Values estimated by a neural network for real and hypothetical materials (not simulated directly).

Task: estimate the ML-r2SCAN result for Ga4 O9 Sb2 (Pbam, No. 55).
Answer: bulk modulus 106 GPa

Q: What does ML-r2SCAN give for Ba3 O8 Ta2 (Cmce, No. 64) (remark: without LO-TO splitting)?
A: The highest zone-center phonon is 873 cm⁻¹.